# Learned estimates of DFT results for known or invented materials (not simulated directly)

Calculations on Fm-3m KCl(100) on I4/mmm WSi2(001) with ML-r2SCAN+rVV10 (remark: this method failed a lab check) yield a work of separation of 0.3 J/m².
With ML-r2SCAN+rVV10, we obtain for P6/mmm NbAu2 (11-20) on a R-3m LiRhO2 (10-14) substrate (remark: this method failed a lab check) a work of separation of 2.7 J/m².
With ML-r2SCAN+rVV10, we obtain for Pmc21 AlGaN2(010) [wurtzite (10-10)] on Fm-3m MgS(100) (remark: this method failed a lab check) a work of separation of 1.0 J/m².
With ML-r2SCAN+rVV10, we obtain for I-42d CuGaSe2 (101) on a P63/mmc MoSe2 (0001) substrate, coincidence cell 2 (remark: this method failed a lab check) a work of separation of 0.2 J/m².
With ML-r2SCAN+rVV10, we obtain for P63/mmc ScTe (10-10) on a C2/m HgCdO2 (11-1) substrate (remark: this method failed a lab check) a work of separation of 1.6 J/m².
With ML-r2SCAN+rVV10, we obtain for Pa-3 CuS2(100) on Pm-3m ScPt3(100) (remark: this method failed a lab check) a work of separation of 2.6 J/m².
Calculations on Imma MgB7 (010) on a Pnma GdAlO3 (100) substrate with ML-r2SCAN+rVV10 (remark: this method failed a lab check) yield a work of separation of 2.1 J/m².
With ML-r2SCAN+rVV10, we obtain for I4/mcm Mo5Si3 (110) on a P-6m2 WC (10-10) substrate (remark: this method failed a lab check) a work of separation of 5.0 J/m².
Calculations on R-3m RbErO2 (0001) on a C2/c Nb2O5 (100) substrate with ML-r2SCAN+rVV10 (remark: this method failed a lab check) yield a work of separation of 0.4 J/m².
Calculations on Fm-3m Co2MnSn(100) on Fm-3m Mg2Si(110) with ML-r2SCAN+rVV10 (remark: this method failed a lab check) yield a work of separation of 3.0 J/m².
Calculations on R-3m TlErS2(0001) on F-43m AlAs(111)A with ML-r2SCAN+rVV10 (remark: this method failed a lab check) yield a work of separation of 0.4 J/m².
Calculations on R-3 CaPtF6 (10-11) on a P-43m Cu3TaSe4 (100) substrate with ML-r2SCAN+rVV10 (remark: this method failed a lab check) yield a work of separation of 0.6 J/m².
Calculations on Fm-3m Ni (111) on a Pnma NdRhO3 (001) substrate with ML-r2SCAN+rVV10 (remark: this method failed a lab check) yield a work of separation of 2.7 J/m².
With ML-r2SCAN+rVV10, we obtain for F-43m SiGe(110) on 4H SiC(11-20) (remark: this method failed a lab check) a work of separation of 2.7 J/m².
With ML-r2SCAN+rVV10, we obtain for R-3m RbLuO2 (0001) on a C2/m Al2O3 (100) substrate (remark: this method failed a lab check) a work of separation of 0.2 J/m².
Calculations on Fm-3m LaH2 (111) on a P63/mmc MoTe2 (0001) substrate with ML-r2SCAN+rVV10 (remark: this method failed a lab check) yield a work of separation of 0.8 J/m².
With ML-r2SCAN+rVV10, we obtain for R-3m GeSb2Te4(0001) on I4/m Ba2CaWO6(110) (remark: this method failed a lab check) a work of separation of 0.4 J/m².
With ML-r2SCAN+rVV10, we obtain for P6322 BaAl2O4 (0001) on an I-42d ZnSnSb2 (110) substrate (remark: this method failed a lab check) a work of separation of 0.8 J/m².
With ML-r2SCAN+rVV10, we obtain for Fm-3m CoSi2 (111) on a Pnma GdScO3 (100) substrate (remark: this method failed a lab check) a work of separation of 1.8 J/m².
With ML-r2SCAN+rVV10, we obtain for Pm-3m Sc3InN (100) on an I4/mmm MoSi2 (001) substrate (remark: this method failed a lab check) a work of separation of 3.2 J/m².
Calculations on P63/mmc Ta2GaC (0001) on an Imma BaAg2 (011) substrate with ML-r2SCAN+rVV10 (remark: this method failed a lab check) yield a work of separation of 2.1 J/m².
With ML-r2SCAN+rVV10, we obtain for Pmn21 Cu2MgSiSe4 (010) on a 4H SiC (10-10) substrate, coincidence cell 2 (remark: this method failed a lab check) a work of separation of 1.4 J/m².
With ML-r2SCAN+rVV10, we obtain for P63/mmc Hf (10-11) on a P2/c Lu2WO6 (001) substrate (remark: this method failed a lab check) a work of separation of 3.5 J/m².
Calculations on P63/mmc InSe (0001) on a P42/nmc HfO2 (001) substrate with ML-r2SCAN+rVV10 (remark: this method failed a lab check) yield a work of separation of 0.3 J/m².